Estimates from a network trained on simulations for known or invented materials:

Ru3Ba15O19 (Pmmm)
functional: ML-r²SCAN
modulus of rigidity: 39.8 GPa